# Estimates from a network trained on simulations for materials that may not exist

According to ML-r²SCAN+rVV10, YK2P2S7 in C2/c, monoclinic has an electron effective mass m* of 1.49 mₑ. At the ML-HSE06 level, La6Nd2S9O3 in Ia-3 (remark: 4f levels left out) shows a predicted band gap of 3.04 eV. According to ML-LDA, tetragonal SiPt2 has a bulk modulus K of 250 GPa. At the ML-r²SCAN+rVV10 level, HfSiCN glass (atomic ratio Hf:Si:C:N = 7:38:48:7, ρ = 2.319 g/cm³) (remark: a learned potential made the glass) shows an E of 186 GPa. At the ML-r²SCAN level, Tb7Cd2Ag4Li6AsSe4S16 in I-4, tetragonal shows an electronic dielectric permittivity ε_el (r2SCAN meta-GGA) of 7.44. At the ML-r²SCAN level, the (210) surface plane of ZnCu in P213, cubic shows a surface energy per unit area of 1.41 J/m2. According to ML-r²SCAN+rVV10 with HSE06 band edges, CoAl(110) on a rutile-type TiO2(100) substrate has a Schottky barrier to the conduction band of 0.34 eV. At the ML-r²SCAN level, the (131) surface plane of Bi2SeO6 in Cmce, orthorhombic (from the bulk band edges) shows an IP of 6.82 eV.